Estimates, from a fitted model

# ML-estimated Young's modulus [GPa]; ML-estimated rigidity modulus [GPa]; ML-estimated volume modulus [GPa]; ML-estimated enthalpy of formation ΔH_f [eV/atom]
SmRu intermetallic is 91 34 104 -0.28
V13Zn126 intermetallic is 117 43 90 -0.07
Nb3.96O0.04 is 88 35 176 -0.06
TaTiNbNiC5N is 381 160 278 -0.48
manganese iridium nitride Mn0.9Ir0.1N (#225) is 242 100 182 -0.38
Ca10P6Se25 is 42.9 17 36.5 -1.18
aluminum nickel boride AlNi2B2 is 254 100 191 -0.37
tantalum titanium oxide Ta5.74Ti2.26O0.02 is 131 49 161 -0.03
Ta0.5Ni0.5 is 213 76 210 -0.26
Mn3Sn0.99Ge0.01N0.76 is 144 56 94 -0.26
Si3Al5 is 98 38 79 -0.03
Mg3Zr2S7 is 79 31 62 -1.73
titanium vanadium carbide Ti0.4V0.6C is 482 200 262 -0.74
CrNbS4 is 78 33 49.5 -1.03
HfScTaNbC4 is 455 190 251 -0.91
hafnium tantalum nitride HfTaN2 is 432 180 311 -1.57
Li2Hf2CdGeSe8 is 51 20 42.4 -1.12
K2GeO3 is 54 21 47.4 -2.08
titanium zirconium boride Ti0.06Zr0.94B2 is 516 230 237 -1.07
titanium niobium carbide Ti0.32Nb0.68C is 502 210 281 -0.83
Fe4Si7 is 304 130 176 -0.34
nickel boride NiB2 is 294 120 241 -0.15
Ba4Sm2Cu3IrO12 is 137 53 106 -2.39
Al0.703Ni0.0198Fe0.2272Cu0.05 intermetallic is 184 73 126 -0.28
CeMn2 is 83 32 68 -0.13
Pb0.07W0.93 intermetallic is 321 130 285 0.10
ZrTiPN is 285 110 184 -1.60
Al0.7321Si2.1964Ni2.0495Fe0.022 is 199 73 166 -0.45
rhenium silicide Re3Si2 is 312 120 281 -0.27
Ba3In0.49Te0.009As1.5Se0.001 (#164) is 40.1 16 30.4 -1.01
Mn3CoSi0.6Ge0.4 (#198) is 221 90 134 -0.25
praseodymium aluminum silicide PrAl1.48Si0.52 (#141) is 133 55 79 -0.67